Surrogate-model predictions

With ML-r²SCAN+rVV10, we obtain for a trigonal Sb2Te(0001)/tetragonal CuGaS2(110) junction (remark: this method failed a lab check: work of separation) a W_sep of 0.4 J/m².
Calculations on Mg(0001) on MgWO4(010) with ML-r²SCAN+rVV10 (remark: this method failed a lab check: a work of adhesion's change between two substrates) yield a W_sep of 0.6 J/m².
With ML-r²SCAN+rVV10, we obtain for a monoclinic NdSe2(100)/tetragonal BaTiO3(110) junction a W_sep of 1.1 J/m².
With ML-r²SCAN+rVV10, we obtain for a trigonal Ti6O(0001)/cubic Au(111) junction a W_sep of 4.6 J/m².
Calculations on a cubic BN(110)/tetragonal CsAuCl3(001) junction with ML-r²SCAN+rVV10 yield a W_sep of 0.2 J/m².
Calculations on an orthorhombic MoGe2(001)/tetragonal TbPO4(100) junction with ML-r²SCAN+rVV10 (remark: this method failed a lab check: work of separation) yield a W_sep of 1.1 J/m².
Calculations on P6/mmm LaZn5(10-10) on Cmcm BaPd(010) with ML-r²SCAN+rVV10 yield a W_sep of 1.5 J/m².
Calculations on a rhombohedral LiPb(11-20)/cubic Lu2O3(110) junction with ML-r²SCAN+rVV10 (remark: this method failed a lab check: work of separation) yield a W_sep of 1.4 J/m².